Estimated by a model fitted to DFT

Formula; Theory; Remark; Work of separation (WoS) [J/m2]
Ta2N (0001) (P-31m) grown on Cs2HgO2 (001) (I4/mmm); ML-predicted r2SCAN+rVV10; this method failed a lab check: work of separation; 0.88
TiSi (110) (Pnma) grown on SrF2 (110) (Fm-3m); ML-predicted r2SCAN+rVV10; this method failed a lab check: work of separation; 0.87
K2PtS2 (011) (Immm) grown on BaZnF4 (110) (Cmc21); ML-predicted r2SCAN+rVV10; -; 0.83
Mo3B2 (201) (P4/mbm) grown on CuInTe2 (110) (I-42d); ML-predicted r2SCAN+rVV10; this method failed a lab check: work of separation; 2.02